Machine-learning estimates, not calculations

| crystal | symmetry | case | method | remark | result |
|---|---|---|---|---|---|
| low quartz (SiO2) | - | first-neighbour pair formed by Ca on the Si sublattice and one K atom in an interstitial position | ML-estimated HSE06 | - | binding energy of the neutral pair 7.11 eV |
| quartz-type GeO2 | - | Si on Ge's site next to W on Ge's site | estimated HSE06 | shallow levels aren't counted | ε(+1/0) − E_V 3.49 eV |
| hexagonal BN | - | complex of the C-on-B substitution and Li at a site normally held by B at nearest-neighbour separation | ML-predicted HSE06 | - | association energy for C_B(+1) + Li_B(-2) → C_B–Li_B(-1) 2.78 eV |
| HfO2 | Pca21 | La on the Hf sublattice paired with a single P atom replacing O at nearest-neighbour distance | estimated HSE06 | - | defect-pair binding energy for La_Hf(-1) + P_O(+7) → La_Hf–P_O(+6) 1.79 eV |